Neural-network predictions (not calculations)

With ML-r²SCAN, we obtain for Mg₅Zn₂ [No. 155] a mean imaginary dielectric constant ε₂ due to interband transitions at wavelengths of 800 to 2500 nm of 79.